At the ML-r²SCAN level, Ni3Mo on a-SiO2 (remark: a learned potential made the glass) shows an unrelaxed work of separation of 0.7 J/m^2.
According to ML-r²SCAN, Sc3Ru on a-Al2O3 (remark: a learned potential made the glass) has an unrelaxed work of separation of 3.7 J/m^2.
According to ML-r²SCAN, largely disordered IrPb on a-HfO2 (remark: a learned potential made the glass) has an unrelaxed work of separation of 0.6 J/m^2.
According to ML-r²SCAN, SbZr on a-HfO2 (remark: a learned potential made the glass) has an unrelaxed work of separation of 1.5 J/m^2.
At the ML-r²SCAN level, Pd3La on a-HfO2 (remark: a learned potential made the glass) shows an unrelaxed work of separation of 2.3 J/m^2.
At the ML-r²SCAN level, Zn3Mn on a-HfO2 (remark: a learned potential made the glass) shows an unrelaxed work of separation of 0.9 J/m^2.
According to ML-r²SCAN, GaMg on a-HfSiO4, interfacial oxygen 2 nm⁻² (remark: a learned potential made the glass) has an unrelaxed work of separation of 1.8 J/m^2.
According to ML-r²SCAN, BiTl on a-SiO2 (remark: a learned potential made the glass) has an unrelaxed work of separation of 0.1 J/m^2.
At the ML-r²SCAN level, crystalline TiC on a-ZrO2, interfacial oxygen 2 nm⁻² (remark: a learned potential made the glass) shows an unrelaxed work of separation of 4.6 J/m^2.
At the ML-r²SCAN level, BaFe on a-SiO2 (remark: a learned potential made the glass) shows an unrelaxed work of separation of 2.3 J/m^2.
At the ML-r²SCAN level, Ir3Nb on a-HfSiO4, interfacial oxygen 7 nm⁻² (remark: a learned potential made the glass) shows an unrelaxed work of separation of 1.7 J/m^2.
According to ML-r²SCAN, PtNi3 on a-HfO2 (remark: a learned potential made the glass) has an unrelaxed work of separation of 1.9 J/m^2.
According to ML-r²SCAN, crystalline HfTaC2 on amorphous HfO2 with 4.5 O/nm² between them (remark: a learned potential made the glass) has an unrelaxed work of separation of 3.4 J/m^2.
At the ML-r²SCAN level, crystalline Ti3Mg on amorphous Al2O3 with 2 O/nm² between them (remark: a learned potential made the glass) shows an unrelaxed work of separation of 3.4 J/m^2.
According to ML-r²SCAN, AgTi on a-HfO2 (remark: a learned potential made the glass) has an unrelaxed work of separation of 2.2 J/m^2.
According to ML-r²SCAN, AuPt on a-ZrO2 (remark: a learned potential made the glass) has an unrelaxed work of separation of 1.0 J/m^2.